Estimates, from a fitted model

compound | ML-estimated bulk modulus B [GPa]
K2Ta2As2O9, 53
Ag5Ga8, 77
Gd2Zr2Se7 (Fd-3m, no. 227), 66
Gd0.25Ho1.75Ir2O7, 200
AuB4, 200
Er2Ge4N6C, 120